Output of a DFT surrogate for materials that may not exist.

BaZn2Si2O7 (space group Cmcm), Co substituting for Zn (Co_Zn)
functional: ML-r²SCAN with HSE06 band edges
remark: further charges may be stable
(0/-) level relative to the valence band maximum: 5.1 eV

a-As9Ga46Se45
functional: ML-r²SCAN+rVV10
remark: a learned potential made the glass
mass density: 4.9 g/cm^3